Learned estimates of DFT results for real and hypothetical materials:

ML-hybrid DFT (HSE06) run on NaAuC2 (space group P4/mmm), Sb on Na's site (remark: further charges may be stable) finished: (0/+1) level relative to the valence band maximum = 1.62 eV
ML-r²SCAN+rVV10 run on Cs2AuH2 (space group Cmce), (021)-oriented surface finished: E_surf = 0.20 J m⁻²
ML-r²SCAN with HSE06 band edges run on Cu2ZnGeS4 (space group Pmn2_1), Cr(Cu), growth conditions most conducive to defect formation (remark: further charges may be stable) finished: ΔHf (EF = E_VBM + Eg/2) = 1.75 eV
ML-r²SCAN with HSE06 band edges run on ScTaO4 (space group P2/c), O(i) (remark: further charges may be stable) finished: (0/+1) level relative to the valence band maximum = 1.10 eV
ML-r²SCAN+rVV10 run on R-3c NdAlO3(10-11) on Pnnm CrB4(001) (remark: this method failed a lab check) finished: ideal work of separation (W_sep) = 1.94 J m⁻²
ML-r²SCAN+rVV10 run on Cs2HfCl4F2 (space group C2/m) finished: hole effective mass = 2.52 m₀
ML-DFT (r2SCAN) run on TiTaSiW (space group P4mm) finished: plasma energy = 4.24 eV
an ML model of the study of adsorption in HSE06 (starting from r²SCAN's structures) run on Ti3Au7 (space group C2/m), (101)-oriented surface finished: HSE06-calculated hydrogen adsorption energy ΔE_H = -0.36 eV
ML-HSE06 + spin-orbit coupling run on interface of In0.375Al0.5625Ga0.0625N with ZnO, (0001) orientation, at the in-plane lattice constant of GaN (remark: this method failed a lab check) finished: CBM of ZnO relative to In0.375Al0.5625Ga0.0625N = 0.05 eV
an ML model of a dielectric-dependent hybrid + spin-orbit coupling run on β-In0.5Ga1.5O3/β-In0.25Ga1.75O3 on β-Ga2O3(−201) (remark: this method failed a lab check) finished: VBM of β-In0.5Ga1.5O3 relative to β-In0.25Ga1.75O3 = 0.18 eV
an ML model of the study of adsorption in HSE06+D4 (starting from r²SCAN's structures) run on LaY2Co (space group Cmcm), (010)-oriented surface finished: S adsorption energy (HSE06+D4) = -3.83 eV
ML-r²SCAN with HSE06 band edges run on AgHg2AlS4 (space group I-42m), Sc on Hg's site, in the growth that favours it most (remark: further charges may be stable) finished: ΔHf (EF = E_VBM + Eg/2) = 0.33 eV
ML-DFT (r2SCAN) run on Ti4NbC4 (space group I4/m), (101)-oriented surface finished: E_surf = 2.69 J m⁻²
ML-DFT (r2SCAN) run on MnNi3Al4 (space group P4/mmm), (110)-oriented surface finished: E_ads(O) from r2SCAN = -1.12 eV
ML-r²SCAN+rVV10 run on SrZrN2(10-14)/Bi2O2Te(103) (remark: this method failed a lab check) finished: ideal work of separation (W_sep) = 1.10 J m⁻²
ML-r²SCAN with HSE06 band edges run on ZnBe2Te3 (space group Cc), Te(i) (remark: further charges may be stable) finished: (0/+1) level relative to the valence band maximum = 0.35 eV
ML-r²SCAN+rVV10 run on Y6Si2CN6O6 (space group P3) finished: predicted electronic band gap = 3.34 eV
an ML model of a calculation of effective masses (r²SCAN on HSE06+D3's structure, without spin-orbit coupling) run on Ag2HgGeSe2S2 (space group Pc) finished: mean hole effective mass mh* = 1.03 m₀
ML-DFT (r2SCAN) run on OsOF2 (space group P2_1/c) finished: predicted electronic band gap = 0.50 eV
ML-DFT (r2SCAN) run on CsMn3Ru4SN2 (space group C2/m), (011)-oriented surface finished: vacuum work function = 3.06 eV
ML-DFT (r2SCAN) run on Mg3MnAu12 (space group P4/mmm), (201)-oriented surface finished: E_surf = 0.99 J m⁻²
ML-r²SCAN+rVV10 with HSE06 band edges run on Na(110) on Al2O3(01−12) (corundum structure) finished: electron Schottky barrier = 2.90 eV
ML-r²SCAN with HSE06 band edges run on VB2/InAlP2(001) metal-semiconductor junction (remark: this method failed a lab check) finished: electron Schottky barrier = 1.05 eV
ML-DFT (r2SCAN) run on Ca2(O2)F2 (space group C2/m), (001) surface finished: E_surf = 0.49 J m⁻²